Machine-learning estimates, not calculations

ML-r2SCAN meta-GGA run on Y3Al5O12 in Ia-3d, As migration by the interstitial mechanism, garnet, charge +1 finished: migration barrier = 0.8 eV
ML-r2SCAN meta-GGA run on 3C-SiC, vacancy-assisted diffusion of substitutional H on C sites, q=+1 finished: migration barrier = 3.04 eV
ML-predicted r2SCAN meta-GGA run on fluorite-type CoSi2, vacancy-assisted diffusion of substitutional Sc on Si sites finished: migration barrier = 1.97 eV
ML-r2SCAN meta-GGA run on AlN in P63mc, Ag migration by the interstitial mechanism, wurtzite, charge 0 finished: migration barrier = 0.62 eV
estimated r2SCAN meta-GGA run on zircon-type HfSiO4, interstitial Ru diffusion, q=0 finished: migration barrier = 1.03 eV
ML-estimated r2SCAN meta-GGA run on polar orthorhombic HfO2, interstitial Mn diffusion, q=+2 finished: migration barrier = 2.72 eV
ML-r2SCAN meta-GGA run on SiGe in F-43m, Pd migration by the interstitial mechanism, ordered zinc-blende, charge +1 finished: migration barrier = 0.35 eV
ML-predicted r2SCAN meta-GGA run on La2O3 in P-3m1, Nb migration by the vacancy mechanism, hexagonal, on La's site, paired with a vacancy of La, charge -1 finished: migration barrier = 2.39 eV
ML-predicted HSE06 hybrid DFT run on zinc-blende ZnTe, vacancy-assisted diffusion of substitutional La on Zn sites, q=-1 finished: migration barrier = 1.7 eV
ML-predicted r2SCAN meta-GGA run on rutile SnO2, interstitial Re diffusion, q=+3 finished: migration barrier = 1.6 eV
ML-r2SCAN meta-GGA run on C54 TiSi2, vacancy-assisted diffusion of substitutional Au on Si sites finished: migration barrier = 1.25 eV
estimated HSE06 hybrid DFT run on bulk 2H-WSe2, interstitial As diffusion, q=+1 finished: migration barrier = 1.02 eV
ML-estimated r2SCAN meta-GGA run on zinc-blende GaP, vacancy-assisted diffusion of substitutional Si on Ga sites, q=-2 finished: migration barrier = 2.49 eV
surrogate r2SCAN meta-GGA run on rock-salt TaC, vacancy-assisted diffusion of substitutional As on Ta sites finished: migration barrier = 4.51 eV
ML-estimated r2SCAN meta-GGA run on monoclinic ZrO2, vacancy-assisted diffusion of substitutional C on O sites, q=-2 finished: migration barrier = 2.83 eV
ML-predicted HSE06 hybrid DFT run on zinc-blende GaAs, vacancy-assisted diffusion of substitutional W on Ga sites, q=-2 finished: migration barrier = 2.3 eV
surrogate HSE06 hybrid DFT run on diamond-cubic Si, interstitial Ru diffusion, q=+2 finished: migration barrier = 1.38 eV
surrogate r2SCAN meta-GGA run on fcc Cu, vacancy-assisted diffusion of substitutional F on Cu sites finished: migration barrier = 0.7 eV
surrogate r2SCAN meta-GGA run on GaSb in F-43m, N migration by the interstitial mechanism, zinc-blende, charge +1 finished: migration barrier = 0.85 eV
estimated HSE06 hybrid DFT run on θ-Al2O3, interstitial Mn diffusion, q=+4 finished: migration barrier = 1.64 eV
estimated HSE06 hybrid DFT run on zinc-blende BAs, interstitial H diffusion, q=+1 finished: migration barrier = 0.64 eV
ML-estimated r2SCAN meta-GGA run on diamond-cubic C, vacancy-assisted diffusion of substitutional Re on C sites, q=-2 finished: migration barrier = 7.31 eV
surrogate HSE06 hybrid DFT run on zinc-blende ZnS, interstitial Al diffusion, q=+3 finished: migration barrier = 1.57 eV
ML-r2SCAN meta-GGA run on rhombohedral YOF, interstitial Na diffusion, q=+1 finished: migration barrier = 1.97 eV
surrogate r2SCAN meta-GGA run on Ag in Fm-3m, P migration by the vacancy mechanism, fcc, on Ag's site, paired with a vacancy of Ag finished: migration barrier = 0.53 eV
ML-r2SCAN meta-GGA run on Y2O3 in Ia-3, Cd migration by the vacancy mechanism, bixbyite, on Y's site, paired with a vacancy of Y, charge -4 finished: migration barrier = 2.35 eV
surrogate HSE06 hybrid DFT run on ZnSe in F-43m, Mn migration by the interstitial mechanism, zinc-blende, charge 0 finished: migration barrier = 0.42 eV
surrogate HSE06 hybrid DFT run on zinc-blende BN, interstitial Pt diffusion, q=0 finished: migration barrier = 1.49 eV
ML-estimated r2SCAN meta-GGA run on diamond-cubic Ge, vacancy-assisted diffusion of substitutional Te on Ge sites, q=+1 finished: migration barrier = 1.32 eV
ML-estimated HSE06 hybrid DFT run on bixbyite In2O3, interstitial Ta diffusion, q=+4 finished: migration barrier = 1.61 eV
ML-HSE06 hybrid DFT run on zinc-blende AlAs, vacancy-assisted diffusion of substitutional Cl on As sites, q=+3 finished: migration barrier = 2.39 eV
ML-predicted HSE06 hybrid DFT run on bixbyite Sc2O3, interstitial I diffusion, q=-1 finished: migration barrier = 1.66 eV